{"formula": "Cu2InAlS4", "sg": "I-4", "case": "Co on Cu's site", "xc": "ML-DFT-HSE06", "remark": "further charges may be stable", "transition level below conduction band (+1/0) [eV]": 0.75}